These notes report only estimates from a machine-learned model of what the named methods would give, not calculations or measurements. Some random noise has been added.

Density functional theory with ML-estimated r²SCAN puts the relaxed film-substrate work of separation for an overlayer of Pt(111) on HfO2(-111) (baddeleyite structure) with S impurities at 2.3e14 cm⁻² at the buried interface (remark: not checked against measurements) at about 0.4 J/m².
For Y(Ge)-Ni(i) in Ge, the association energy (neutral pair from neutral constituents, positive means attraction) expected from ML-estimated HSE06 is about 2.2 eV.
For an interstitial B atom at the junction of VSi2 and Ge(111) (remark: an idealized interface), the segregation energy (best interface site versus semiconductor bulk, negative values favour pile-up) expected from ML-estimated r²SCAN is -4.0 eV.
The E_bind (positive = bound) for neutral pair from neutral constituents that ML-estimated HSE06 assigns to a Fe dopant on a Si site adjacent to the O self-interstitial (Fe_Si–O_i) in zirconium orthosilicate (I4_1/amd, no. 141) is 1.1 eV.
For reference, the ML-estimated r²SCAN+rVV10 relaxed separation work for the interface between Na(110) and TaN(001) (rock salt structure) containing B at an areal density of 13.9 nm^-2 (remark: this method has passed no lab check, and failed one on pairs that react) is 1.7 J/m².
The entry for the chromium–cobalt complex (Cr(Ge)–Co(i)) in zinc-blende GeSi (F-43m, an ordered alloy) records the ML-estimated HSE06 binding energy Eb (neutral defects, energy cost of separating the pair) as about 1.71 eV.
At the ML-estimated HSE06 level, the association energy (isolated defects minus complex) for neutral pair from neutral constituents for As on Ce's site next to interstitial Sc in ceria (CeO2) (Fm-3m) is 3.0 eV.
Method: ML-estimated r²SCAN; property: relaxed work of separation (cost per unit area of detaching the film, with the impurity on the more favourable face); structure: the Ni(001)/ZrO2(101) (tetragonal zirconia structure) interface after the addition of S impurities at 3.3e14 cm⁻² (remark: not checked against measurements); value: 0.2 J/m².
Result for B-terminated HfB2(0001) (aluminium diboride type) coated with Al3Sc(111), with 5.4e14 Cr atoms per square centimetre at the boundary (remark: not checked against measurements), ML-estimated r²SCAN level, relaxed work of separation (cost per unit area of detaching the film, with the impurity on the more favourable face): about 3.4 J/m².
